Estimates, from a fitted model

Columns: ML-estimated band-gap energy [electronvolts]; ML-estimated ΔH_f [eV/atom]; ML-estimated characteristic Debye temperature [kelvin]; ML-estimated room-temperature thermal conductivity [W/(m K)]
Te0.2Se0.8, 1.44, -0.01, 157, 1.23
KGd(GeO3)2, 4.78, -2.52, 383, 2.51
AgBi2.95B0.05S5, 0.92, -0.29, 170, 0.59
GaCuBr4, 3.47, -0.92, 153, 0.91
Cs1.96K0.04PdBr6, 1.58, -1.18, 119, 0.60
SrAl4Nb3Cl3O13, 4.06, -3.01, 451, 2.13
PAgSi2O7, 5.23, -2.53, 461, 1.81
K0.96Rb0.04EuGeS4, 1.70, -1.36, 208, 1.36
Rb2CdNaBr6, 3.68, -1.63, 148, 0.56
Zn0.3Ag0.7F2, 2.15, -1.66, 257, 1.89
AlEuSe2, 1.90, -1.63, 217, 1.95
InGa3AlSb5, 0.79, -0.22, 253, 4.82
La8Te0.6Sb2S14.4, 2.03, -1.98, 262, 0.77
Fe3Rb2S4, 0.87, -0.94, 228, 2.01
In0.1Al0.9N, 4.96, -1.47, 820, 18.9
Eu2Mn0.8Ni0.2Ge2S6O, 2.22, -1.44, 253, 1.30
Gd(NaSe)3, 2.74, -1.58, 226, 1.49
CeCoNO, 1.02, -1.90, 382, 4.76
Cd0.9Cu0.1O, 2.23, -1.24, 317, 4.26
Rb2NaZn2H5Ti4O14, 3.58, -2.29, 387, 1.17
Sm0.6Gd0.4CuS2, 1.93, -1.59, 291, 0.91
P2SO2, 4.06, -1.08, 236, 3.57
KBe4SbO7, 5.35, -2.64, 661, 4.26
BiI0.7Br0.3O, 1.80, -1.06, 153, 0.88
CoRe2Ir2O12, 1.46, -1.29, 302, 3.42
Cd0.12Ga0.88P0.8Te0.2, 1.66, -0.49, 333, 5.2
KGaS2, 3.65, -1.26, 249, 2.77
Rb5NaFeCu2Cl13, 1.88, -1.67, 185, 0.82
TlHgSb0.2As2.8S6 (#14), 1.95, -0.23, 164, 0.56
Ba2As0.93Bi1.07Se5, 1.17, -1.17, 190, 0.482
Nd2Se3O12, 4.83, -1.83, 316, 2.12
Sr5NaZrInSe9, 2.12, -1.81, 220, 0.59